Estimated by a model fitted to DFT

With estimated r2SCAN+rVV10, we obtain for P-62m TaN(11-20) on Pm-3m LaCd(110) a work of separation of 2.5 J/m². With estimated r2SCAN+rVV10, we obtain for Fd-3m NdPt2(100) on Pm-3m BaMoO3(100) a work of separation of 3.1 J/m². With estimated r2SCAN+rVV10, we obtain for hexagonal ZnO(0001)A/monoclinic V2O5(001) a work of separation of 0.5 J/m². With estimated r2SCAN+rVV10, we obtain for α-SrTa2O6(001)/rhombohedral RbIO3(11-20) a work of separation of 0.9 J/m². With estimated r2SCAN+rVV10, we obtain for tetragonal TiAl(110)/bcc W(110) a work of separation of 4.5 J/m². With estimated r2SCAN+rVV10, we obtain for bcc Ta(100)/β-FeSi2(110) (remark: this method failed a lab check: work of separation) a work of separation of 4.5 J/m². With estimated r2SCAN+rVV10, we obtain for rhombohedral KNdS2(10-14)/kesterite Cu2ZnGeTe4(001) a work of separation of 0.8 J/m². Calculations on orthorhombic ScSi(010)/orthorhombic BaZnF4(110) with estimated r2SCAN+rVV10 (remark: this method failed a lab check: work of separation) yield a work of separation of 1.5 J/m². Calculations on CsCl-type ThTe(110)/hexagonal ZnO(10-10) with estimated r2SCAN+rVV10 (remark: this method failed a lab check: work of separation) yield a work of separation of 2.1 J/m². Calculations on tetragonal Hf2Ge(101)/trigonal ZrS2(0001) with estimated r2SCAN+rVV10 (remark: this method failed a lab check: work of separation) yield a work of separation of 1.2 J/m². With estimated r2SCAN+rVV10, we obtain for the Bi(0001)–Ga-terminated Ti2GaC(0001) (211 MAX structure) interface (remark: this method has passed no lab check, and failed one on pairs that react) a work of separation of 0.8 J/m². With estimated r2SCAN+rVV10, we obtain for tetragonal FePd(101)/zircon-type NbBO4(110) (remark: this method failed a lab check: work of separation) a work of separation of 1.7 J/m². Calculations on tetragonal CdAs2(100)/rhombohedral LaCuO2(11-20) with estimated r2SCAN+rVV10 yield a work of separation of 0.8 J/m². Calculations on InSe(0001) (P6_3/mmc)/cubic HfO2(111) with estimated r2SCAN+rVV10 yield a work of separation of 0.3 J/m². Calculations on C40 TaGe2(10-11)/hexagonal LiPd(10-11) with estimated r2SCAN+rVV10 yield a work of separation of 2.8 J/m². With estimated r2SCAN+rVV10, we obtain for cubic YPt3(100)/cubic Ge(100) (remark: this method failed a lab check: work of separation) a work of separation of 4.2 J/m².